Learned estimates of DFT results for materials that may not exist (not simulated directly):

| Formula | Theory | Remark | ΔE$_{v}$ (In$_{0.375}$Al$_{0.125}$Ga$_{0.5}$As$_{0.9375}$Sb$_{0.0625}$ relative to MgSe$_{0.75}$Te$_{0.25}$) [eV] |
|---|---|---|---|
| In$_{0.375}$Al$_{0.125}$Ga$_{0.5}$As$_{0.9375}$Sb$_{0.0625}$/MgTe$_{0.25}$Se$_{0.75}$ heterostructure grown on In$_{0.6875}$Ga$_{0.3125}$P(001) | ML-HSE06+SOC | this method failed a lab check | 1.16 |